Estimated by a model fitted to DFT

Task: estimate the ML-DFT-HSE06 result for N on O's site next to interstitial O in α-quartz SiO2 (space group P3221) (remark: shallow levels aren't counted).
Answer: trap level E_t − E_v (0/1-) 3.78 eV

Q: What does ML-estimated DFT-HSE06 give for the Mn-Be pair (Mn_i–Be_B) in cubic boron arsenide (remark: shallow levels aren't counted)?
A: The trap level E_t − E_v (0/1-) is 1.82 eV.

Task: estimate the ML-estimated DFT-HSE06 result for the Mn-Li pair (Mn_i–Li_i) in ceria (cerium dioxide) (remark: shallow levels aren't counted).
Answer: trap level E_t − E_v (5+/4+) 1.32 eV

Task: estimate the ML-estimated DFT-HSE06 result for the Cl-Mo pair (Cl_i–Mo_Ga) in hexagonal gallium(III) nitride (remark: shallow levels aren't counted).
Answer: trap level E_t − E_v (1+/0) 2.16 eV

Task: estimate the ML-estimated DFT-HSE06 result for P diffusing interstitially in rhombohedral yttrium oxyfluoride (YOF) (space group R-3m) (rhombohedral, triply positive).
Answer: migration barrier 1.56 eV

Q: What does ML-estimated DFT-HSE06 give for the Re-Al pair (Re_Ga–Al_In) in monoclinic IGZO (InGaZnO4) (space group P2/m) (alloy in an ordered configuration)?
A: The association energy (energy cost of separating the pair) for (Al_In–Re_Ga)³⁺ formed from Al_In⁰ + Re_Ga³⁺ is 0.08 eV.

Q: What does ML-DFT-HSE06 give for Re diffusing interstitially in tetragonal titania (TiO2) (space group P42/mnm) (rutile, net charge +5)?
A: The migration barrier is 1.8 eV.

Task: estimate the estimated DFT-HSE06 result for the Si-Si pair (Si_La–Si_La) in hexagonal lanthana.
Answer: association energy (energy cost of separating the pair) for neutral defects 0.96 eV

Task: estimate the ML-predicted DFT-HSE06 result for Ar diffusing interstitially in cubic copper(I) oxide (Cu2O) (space group Pn-3m) (cuprite, net charge 0).
Answer: migration barrier 0.33 eV

Task: estimate the surrogate DFT-HSE06 result for the N-Al pair (N_i–Al_N) in wurtzite aluminum nitride (space group P63mc) (remark: shallow levels aren't counted).
Answer: trap level E_t − E_v (5+/4+) 0.19 eV

Q: What does ML-predicted DFT-HSE06 give for Br diffusing interstitially in rhombohedral LAO (LaAlO3) (space group R-3c) (rhombohedral, singly negative)?
A: The migration barrier is 1.14 eV.

Task: estimate the ML-estimated DFT-HSE06 result for Fe on Ge's site next to interstitial Cl in diamond-cubic Ge (space group Fd-3m) (remark: shallow levels aren't counted).
Answer: trap level E_t − E_v (1+/0) 0.66 eV